Machine-learned estimates follow: all values approximate what the named method would give, and none is a calculation or measurement. Some random noise has been added.

Turning to Pt(111) in contact with A-type sesquioxide-type La2O3(0001) across an interface containing N impurities at 5.3e14 cm⁻² (remark: not checked against measurements), the ML-predicted r2SCAN relaxed separation energy per unit area amounts to 0.8 J/m2.
The entry for Se substituting for P in the first coordination shell of an interstitial Nb atom in InP records the ML-predicted HSE06 defect-pair binding energy (all species neutral, positive for attraction) as -0.2 eV.
What does ML-predicted HSE06 give for the overall binding energy of a vacancy with two Zn and two C on neighbouring lattice sites in silicon (remark: all defects neutral)? about 4.5 eV.
The table lists the ML-predicted r2SCAN dopant segregation energy (best interface site relative to the semiconductor interior, negative if the interface is preferred) for Al on the Ge sublattice at the interface between LaSi and Ge(001) (remark: an idealized interface) as -1.0 eV.
